According to ML-DD-RSH-CAM, a S vacancy defect (VS) in hexagonal La$_3$CoGaS$_7$ (P6$_3$) (remark: further charges may be stable) has a charge-state transition level (0/+1) referenced to the VBM of 2.16 eV.